Estimates, from a fitted model

# ML-estimated heat of formation [eV atom⁻¹]; ML-estimated average atomic volume [Å³]; ML-estimated thermal conductivity [W/(m K)]; ML-estimated α_L [10⁻⁶/K]; ML-estimated melting temperature T_m [K]
Ga0.6Sn0.4Pd = -0.60, 16.23, 22.2, 15.7, 1064
cubic Cs2ReH6 (Fm-3m) = -0.20, 18.57, 1.43, 29.5, 654
hexagonal Ca4Mg3Br14 (P-62m) = -2.1, 30.3, 1.26, 24.8, 920
Li0.069VH0.391O2 = -2.3, 9.70, 3.08, 12.4, 1455
SbIr = -0.33, 18.86, 28.3, 8.7, 1806
Li2Hg7 = -0.26, 20.9, 36.5, 41.1, 499
ScRh5 = -0.33, 15.10, 45.4, 8.8, 2006
Ni2CuMg = -0.13, 12.64, 86, 15.1, 1241
Na3CaSbS5 = -1.2, 23.2, 1.05, 26.1, 1068
TaSi = -0.51, 15.13, 25.3, 8.6, 2389
HClO4 = -0.26, 12.62, 2.03, 46.6, 246
SnAgF5 = -2.2, 14.95, 1.17, 20.5, 712
GeSe2Cl12 = -0.62, 28.6, 0.85, 32.3, 336
K3AlH6 = -0.32, 15.42, 2.48, 24.8, 804
EuAlS3 = -1.8, 21.2, 1.78, 12.2, 1451
TbBrO = -3.3, 20.0, 3.14, 17.3, 1652
BrCNaO = -1.2, 20.8, 1.72, 31.7, 549
CeW2O6 = -2.7, 12.92, 3.89, 7.2, 1895
YNiAg2F7 = -2.6, 13.70, 0.96, 17.9, 985
CuMn2 = 0.01, 13.38, 33.9, 15.2, 1319
RhBr3 = -0.59, 25.5, 1.96, 22.5, 730
OCBr = -0.46, 20.0, 2.40, 31.3, 344
Sr4KAs3O12 = -2.5, 14.95, 1.79, 15.7, 1688
Rb2TeI2Cl2 = -1.3, 39.0, 0.381, 37.9, 643
Ge2Sb2S5 = -0.34, 23.9, 1.12, 14.5, 822
Ca2.38Ce0.0017F0.62 = -1.2, 32.8, 35.9, 27.3, 1122
ScClO = -3.3, 17.89, 8.3, 11.8, 1757
Nb6AgCo13S29 = -0.76, 17.33, 2.44, 13.3, 1355
SrH4SO6 = -1.7, 10.72, 1.04, 22.9, 735
HfZr3Sb2O11 = -3.0, 12.82, 2.02, 6.6, 1779
HfTe2Br12 = -0.79, 34.5, 0.466, 31.8, 546
FeI3 = -0.30, 35.6, 1.11, 28.2, 619